Estimates, from a fitted model

# ML-estimated volume per atom [Å³/atom]; ML-estimated Debye temperature [K]; ML-estimated bulk modulus [GPa]; ML-estimated room-temperature thermal conductivity [W/(m K)]; ML-estimated enthalpy of formation [eV per atom]
Cs2Ba3Bi3S6I5: 37.0, 139, 16.9, 0.37, -1.3
Fe3B4: 7.87, 775, 245, 26, -0.28
KAg2I3: 36.0, 102, 13.1, 0.19, -0.76
LiMnTeHO5: 10.50, 430, 86, 2.2, -1.6
EuIn3Te3AsSe4: 29.8, 164, 29.6, 0.47, -0.70
InPTeSe2: 27.3, 158, 28.1, 0.9, -0.30
Tl2WSe4 (Pnma): 28.8, 114, 19.2, 0.53, -0.38
Tl2Ag2Bi2S3F4: 20.2, 176, 40.9, 0.44, -1.2